Estimates, from a fitted model

For each compound: ML-estimated high-frequency dielectric constant; ML-estimated band gap [eV]
Au0.128Al0.512In0.13Ga0.23N is 5.2 2.7
Tl2V12Si3Bi2S28 is 10.1 0.52
Re8TlTeO20 is 7.7 1.1
Sb2S5 (antimony pentasulfide) is 8.9 1.9
LuDyO3 is 3.88 5.7
Nb3Bi2Se9 is 15.3 0.49
CsS2F13 is 1.78 9.0
KFeW2O8 is 3.57 2.5
OsBr3 (osmium tribromide) is 6.8 1.0
HO3Ta (Pm-3m) is 5.00 3.9
Li0.85Cs0.15F is 1.91 11.5
Ba0.2Be0.8Br2 is 3.09 6.1
ReNCl (R-3m) is 8.5 1.5
AsRhSe4 (C2/m) is 14.7 1.0
Mg0.15Fe0.85O is 5.0 1.9
CBr2 is 3.61 4.0
Zn2La4As5 is 13.8 0.35
AlNaS2 is 3.83 4.3
SnTe0.97Cl0.03 is 43.6 0.28
BiBa7O12 is 3.90 2.1
KNi0.9Mg0.1H3 is 4.42 2.3
Sr5B2O8 is 3.08 5.5
Ni3CaSe4O12 is 3.64 3.9
ScSbO4 is 4.01 4.3